| Crystal | Theory | Predicted band gap of Zn0.1875Cd0.8125Se0.5625Te0.4375 [eV] |
|---|---|---|
| junction between Zn0.1875Cd0.8125Se0.5625Te0.4375 and GaAsSb (Sb fraction 0.8125), pseudomorphic on InP(001) | ML-HSE06 + SOC | 1.13 |